ML-r2SCAN+rVV10 gives Be2SnO3 [No. 187] a longitudinal wave velocity of 6.76 km/s.
ML-r²SCAN predicts that Sr3Mn2SiF16 [C2] (at 300 K) has a percent of heat-carrying phonon scattering due to four-phonon processes of 24.4.
ML-r2SCAN+rVV10 shifted to the HSE06 gap predicts that Rb2InNpCl8 [P-1] has a lowest photon energy with direct absorption coefficient α_dir ≥ 10 μm⁻¹ of 4.75 eV.
ML-r²SCAN gives copper zirconate(11-20) [No. 148] a height of occupied surface states above the valence-band maximum (VBM) of 0.201 eV.